Estimates from a network trained on simulations

With ML-r2SCAN+rVV10, we obtain for CsEuS₂ (space group P6₃/mmc) a bulk modulus of 39.6 GPa.

Calculations on O on P's site in InP (space group P63mc) with ML-DD-RSH-CAM (remark: further charges may be stable) yield a transition level above valence band (+1/0) of 1.17 eV.

With ML-r2SCAN meta-GGA, we obtain for the point defect V_Al× in BaAl₄O₇ (space group P6₃/m) (under aluminum-rich conditions) a formation energy of 12.67 eV.

With ML-r2SCAN+rVV10, we obtain for the (001) surface of NbNOF6 (space group P-1) an ionization energy of 9.74 eV.

Calculations on BC2N18 (space group Imm2) with ML-r2SCAN meta-GGA yield a predicted band gap of 1.47 eV.

Calculations on CsAgYBr₆ (space group C2) with ML-r2SCAN+rVV10 yield a hole mass of 10.1 m_e.

Calculations on Ag3BSb6O12 (space group Cmmm) with ML-r2SCAN meta-GGA yield an electron effective mass of 0.94 electron masses.

Calculations on a tetragonal WO₃(001)/hexagonal WSe₂(0001) stack with ML-r2SCAN+rVV10 with HSE06 band edges yield a valence offset (film less substrate) of -2.28 eV.

With ML-r2SCAN meta-GGA, we obtain for amorphous La–Si–O–N (24.3 at.% La, 16.9 at.% Si, 35.9 at.% O and 22.9 at.% N) (remark: a learned potential made the glass) a predicted gap with tail states of 2.91 eV.

With ML-r2SCAN meta-GGA, we obtain for CaRh₂TiO₆ (space group Cm) a hole mass of 3.8 m_e.

Calculations on a bilayer of TaRhTe₄ with ML-r2SCAN+rVV10 (remark: this method failed a lab check) yield a work of separation of 0.356 J/m².

With ML-r2SCAN meta-GGA, we obtain for BaGeS₂ (space group Pm) (temperature: 300 K) an isotopically pure lattice thermal conductivity of 1.96 W/(m K).

With ML-r2SCAN+rVV10, we obtain for amorphous SnAsTeSe (atomic ratio Sn:As:Te:Se = 33:9:4:54) (remark: a learned potential made the glass) a formation energy of -0.23 eV/atom.

With ML-r2SCAN meta-GGA, we obtain for a-HfO₂ with a NiW overlayer (remark: a learned potential made the glass; this method failed a lab check) an effective work function of 4.11 eV.

Calculations on the point defect Ba_O in HfO₂ (space group Pnma) (optimal growth conditions for forming the defect) with ML-r2SCAN with HSE06 band edges (remark: further charges may be stable) yield a formation energy with Fermi level in mid gap of 6.16 eV.

With ML-r2SCAN+rVV10 with HSE06 band edges, we obtain for Li on Zn's site in Cd7ZnTe8 (space group F-43m) (remark: further charges may be stable) a transition level above valence band (0/-1) of 0.06 eV.